Estimates for ideal, clean interfaces

| Compound | Theory | Remark | Work of separation [J/m²] |
|---|---|---|---|
| Ir(111) (Fm-3m)/Mo₅Si₃(101) (I4/mcm) stack | surrogate r²SCAN+rVV10 | - | 5.24 |
| MgI₂(01-11) (P-3m1)/CdS(110) (F-43m) stack | surrogate r²SCAN+rVV10 | - | 0.31 |
| Nb₃Te(110) (Pm-3n)/Ca₂Si(011) (Pnma) stack | surrogate r²SCAN+rVV10 | this method failed a lab check: work of separation | 2.18 |
| ScSi(010) (Cmcm)/SrF₂(111) (Fm-3m) stack | surrogate r²SCAN+rVV10 | this method failed a lab check: work of separation | 0.82 |
| PtSe₂(0001) (P-3m1)/Hf₃Al₃C₅(0001) (P6₃/mmc) stack | surrogate r²SCAN+rVV10 | - | 1.76 |
| P63/mmc Sc2O2S(0001) on P42/mnm SnO2(110) | surrogate r²SCAN+rVV10 | - | 1.14 |
| B-terminated ZrB₂(0001)/Al₃Sc(111) interface | surrogate r²SCAN+rVV10 | this method has passed no lab check, and failed one on pairs that react | 3.94 |
| V₆Si₅(010) (Ibam)/Nb₅B₆(010) (Cmmm) stack | surrogate r²SCAN+rVV10 | - | 4.2 |
| Be(10-10) (P6₃/mmc)/MgTe(10-10) (P6₃mc) stack | surrogate r²SCAN+rVV10 | this method failed a lab check: work of separation | 0.89 |
| YB₆(111) (Pm-3m)/Ba₂Nb₅O₉(001) (P4/mmm) stack | surrogate r²SCAN+rVV10 | - | 1.01 |
| Co₂B(101) (I4/mcm)/Ca₃Ti₂O₇(100) (Cmc2₁) stack | surrogate r²SCAN+rVV10 | this method failed a lab check: work of separation | 1.05 |
| Pm-3m ZrIr3(100) on Cc Ga2Se3(010) | surrogate r²SCAN+rVV10 | this method failed a lab check: work of separation | 2.46 |
| Fd-3m YIr2(100) on I4/m Ti5Te4(110) | surrogate r²SCAN+rVV10 | - | 2.01 |
| Lu(0001) (P6₃/mmc)/SnSe(100) (Pnma) stack | surrogate r²SCAN+rVV10 | this method failed a lab check: work of separation | 2.01 |
| NdScO₃(101) (Pnma)/ZnGa₂Se₄(001) (I-4) stack | surrogate r²SCAN+rVV10 | - | 1.74 |
| YIr₂(110) (Fd-3m)/IrO₂(100) (P4₂/mnm) stack | surrogate r²SCAN+rVV10 | - | 3.79 |